Estimates, from a fitted model

ML-estimated Debye temperature [K]:
LuNi$_{0.578}$Fe$_{0.102}$Si$_{3.13}$ is 460
CeSi0.1Cu2Ge1.9 is 320
LaCu$_4$Sb$_{12}$ is 240
Nb$_5$S$_4$ is 380
Nb$_{0.88}$Zr$_{0.12}$ is 250
Si$_4$C is 750
P-62m SrSnS is 230
F-43m ZnInAgO3 is 310
YCu7.07Ga4.93 is 350
LaIrSb$_{2.25}$Ge$_{0.75}$ is 240
Ho2Se3 is 230
CrGe2 is 470
cubic TaPt$_2$Sn (Fm-3m) is 160
CuCaAsHS5 is 270
Yb$_2$V$_3$Si$_2$ is 290
CeSn$_2$Te is 200
ZnV$_5$ is 400
FeBrO is 230
Nb$_{0.4}$Ta$_{0.4}$CoSb is 350
Zn3Sb1.99Se0.01 is 210
Ce$_{10}$RuAl$_3$ is 170
Pd0.2Ni0.8 is 400
ZrCuGa is 380
YNb$_3$S$_{5.76}$Te$_{0.24}$ is 360